compound; theory; remark; result
junction between PbTi₀.₇₅Zr₀.₂₅O₃ and Bi₀.₅Y₀.₅ScO₃ (substrate: LaScO₃(001)); an ML model of a dielectric-dependent hybrid with spin–orbit coupling; this method failed a lab check; conduction band offset ΔEc (positive if lower in PbZr₀.₂₅Ti₀.₇₅O₃) 1.57 eV
junction between KTaO₃ and Bi₀.₅Y₀.₅ScO₃ (substrate: LaGaO₃(001)); an ML model of a dielectric-dependent hybrid with spin–orbit coupling; this method failed a lab check; conduction band offset ΔEc (positive if lower in KTaO₃) 1.51 eV
β-In0.5Ga1.5O3/β-Al0.5Ga1.5O3 on β-Ga2O3(−201); an ML model of a dielectric-dependent hybrid with spin–orbit coupling; this method failed a lab check; conduction band offset ΔEc (positive if lower in β-In₀.₅Ga₁.₅O₃) 0.51 eV
junction between β-AlGaO₃ and β-Ga₀.₅Al₁.₅O₃ (substrate: β-Al₁.₅In₀.₂₅Ga₀.₂₅O₃(001)); an ML model of a dielectric-dependent hybrid with spin–orbit coupling; this method failed a lab check; conduction band offset ΔEc (positive if lower in β-AlGaO₃) 0.39 eV
junction between LaY₀.₇₅Ga₀.₂₅O₃ and SrSnO₃ (substrate: KTaO₃(001)); an ML model of a dielectric-dependent hybrid with spin–orbit coupling; this method failed a lab check; conduction band offset ΔEc (positive if lower in LaGa₀.₂₅Y₀.₇₅O₃) -2.78 eV
junction between β-Al₁.₅In₀.₂₅Ga₀.₂₅O₃ and β-AlGaO₃ (substrate: β-Al₀.₇₅Ga₁.₂₅O₃(001)); an ML model of a dielectric-dependent hybrid with spin–orbit coupling; this method failed a lab check; conduction band offset ΔEc (positive if lower in β-Al₁.₅In₀.₂₅Ga₀.₂₅O₃) 0.08 eV
junction between β-Ga₀.₅Al₁.₅O₃ and β-Al₀.₇₅In₀.₅Ga₀.₇₅O₃ (substrate: β-AlIn₀.₅Ga₀.₅O₃(2̄01)); an ML model of a dielectric-dependent hybrid with spin–orbit coupling; this method failed a lab check; conduction band offset ΔEc (positive if lower in β-Al₁.₅Ga₀.₅O₃) -0.89 eV
β-Al1.25In0.25Ga0.5O3/β-Al1.25Ga0.75O3 on β-In0.5Ga1.5O3(−201); an ML model of a dielectric-dependent hybrid with spin–orbit coupling; this method failed a lab check; conduction band offset ΔEc (positive if lower in β-Al₁.₂₅In₀.₂₅Ga₀.₅O₃) 0.19 eV
junction between LaGaO₃ and CaSnO₃ (substrate: LSAT(001)); an ML model of a dielectric-dependent hybrid with spin–orbit coupling; this method failed a lab check; conduction band offset ΔEc (positive if lower in LaGaO₃) -1.21 eV
junction between LaScO₃ and Bi₀.₅La₀.₅ScO₃ (substrate: KTaO₃(001)); an ML model of a dielectric-dependent hybrid with spin–orbit coupling; this method failed a lab check; conduction band offset ΔEc (positive if lower in LaScO₃) -1.50 eV
BaSn0.5Ti0.5O3/LaScO3 on PbSnO3(001); an ML model of a dielectric-dependent hybrid with spin–orbit coupling; this method failed a lab check; conduction band offset ΔEc (positive if lower in BaSn₀.₅Ti₀.₅O₃) 1.55 eV
NaTa0.25Sb0.75O3/YInO3 on GdScO3(001); an ML model of a dielectric-dependent hybrid with spin–orbit coupling; this method failed a lab check; conduction band offset ΔEc (positive if lower in NaTa₀.₂₅Sb₀.₇₅O₃) 1.77 eV